Estimated by a model fitted to DFT

At the ML-estimated HSE06 level, the Si-on-Hf substitution with the In-on-Hf substitution as its nearest neighbour in hafnon, HfSiO4 shows a binding energy of the neutral pair of 0.72 eV.

According to estimated HSE06, a Si_N substitution paired with a Cl_i interstitial in h-BN (space group P63/mmc) (remark: shallow levels aren't counted) has a ε(+1/0) referenced to the valence band edge of 1.65 eV.